# Learned estimates of DFT results for real and hypothetical materials

Calculations on the (210) surface of Ni2MoO4 in Pbca with ML-r2SCAN+U yield a surface energy σ of 1.22 J m⁻².

Calculations on InNi on top of a-HfO2 with ML-r²SCAN (remark: a learned potential made the glass) yield an unrelaxed W_ad of 0.51 J m⁻².

With ML-HSE06, we obtain for triclinic Tl2SiTe3(001) in P-1 (from the bulk band edges) an IP of 4.82 eV.

With ML-r2SCAN and r2SCAN+rVV10, we obtain for triclinic AgCdInS3 (silver cadmium indium sulfide) in P1 an ε_s of 9.2.

With ML-r²SCAN, we obtain for tetragonal intermetallic ScCo2GaAl4(114) in I4/mmm an E_vac − E_F of 4.30 eV.

Calculations on antimony in silver at 400 K with ML-r²SCAN yield a segregation free energy at grain boundaries (ΔF_seg) of -0.20 eV.

Calculations on amorphous SiO2/HfO2 with an oxide layer of 50% Ba and 50% V with ML-r²SCAN (remark: a learned potential made the glass; this method failed a lab check; the HfO2 is largely crystalline) yield a threshold-voltage change (ΔV_TH) of -0.775 V.

With ML-r²SCAN, we obtain for triclinic Li2Zr26GeTe51 in P1 a predicted bandgap energy of 0.00 eV.

Calculations on paired P-on-Zn and Zn-on-P antisites in monoclinic ZnP2 (zinc diphosphide) in P2_1/c (charge: 0) with ML-r²SCAN yield a ΔE for site exchange of a nearby atom pair of 2.67 eV.

Calculations on PbZrO3/LaScO3 on BiScO3(001) with an ML model of a dielectric-dependent hybrid+SOC (remark: this method failed a lab check) yield an electron barrier from PbZrO3 into LaScO3 of 1.97 eV.

Calculations on amorphous 73.7SnO2–17In2O3–9.4ZnO (mol%) with ML-r²SCAN (remark: a learned potential made the glass) yield a dielectric constant κ (static) of 15.1.

Calculations on hexagonal LiCe3Np3S8 (lithium cerium neptunium sulfide) in P-6 with ML-HSE06 yield a predicted bandgap energy of 0.35 eV.

With ML-HSE06+SOC, we obtain for Hg0.25Mg0.75Se0.8125Te0.1875/In0.3125Ga0.6875Sb (substrate: InAs(001)) (remark: this method failed a lab check) an electron barrier from Hg0.25Mg0.75Se0.8125Te0.1875 into In0.3125Ga0.6875Sb of 0.11 eV.

With ML-r2SCAN with HSE06 band edges, we obtain for Co on Cu's site in Cu2ZnSnSe4 in Pmn21 (in the growth that favours it most) (remark: further charges may be stable) a defect formation energy at mid-gap of 0.35 eV.

With ML-r²SCAN, we obtain for tetragonal MgAl2Sb2IrOs in P4mm a ħω_p of 3.74 eV.

Calculations on Ga and Al on each other's sites in Ga6Al4O15 in C2/m (charge: 0) with ML-r²SCAN yield a ΔE for site exchange of a nearby atom pair of 0.01 eV.